Estimates, from a fitted model

ML-estimated fundamental gap [electron-volts]
Sb$_2$Os$_{0.8}$Rh$_{0.2}$O$_2$F$_{14}$ 2.27
Rb$_3$AsS$_4$ 2.98
MnP$_2$ 0.38
Na$_2$HfIn$_2$GeO$_8$ 4.12
Na$_2$CdSi$_2$S$_6$ 3.26
C0.9Ge0.1 4.05
KH$_4$RuC$_4$O$_{10}$ 3.48
Pb0.9S0.1Ge0.3Se0.7 0.59